| Compound | Space group | Case | Theory | Remark | Result |
|---|---|---|---|---|---|
| KO4ScTi | P4/nmm | - | ML-r²SCAN | - | static permittivity 18.7 |
| AsCd2O7PZn | Pna2_1 | - | ML-r²SCAN | - | hole mass 4.3 m_e |
| HfTi2Zn3GaNi9 | C2/m | (10-1) surface | ML-r²SCAN | - | surface energy 2.07 J/m² |
| BaSr3Sn8Te12 | Pmc21 | - | ML-r2SCAN+rVV10 | - | bulk modulus 34.4 GPa |
| Ag4Ir8Th | P-62m | - | ML-r2SCAN, from the Fermi surface | - | mean plasma frequency 3.64 eV |
| BaSn0.5Ge0.5O3/SrZr0.25Hf0.75O3 on BaSn0.5Ge0.5O3(001) | - | - | an ML model of a dielectric-dependent hybrid + spin-orbit coupling | this method failed a lab check | electron barrier from the first layer into the second 3.86 eV |
| BaCo2GeSb | I4mm | - | ML-r²SCAN | - | shear modulus 35.5 GPa |
| Br2Sc2SeTe | Pmm2 | - | ML-r2SCAN+rVV10 | - | hole mass 0.41 m_e |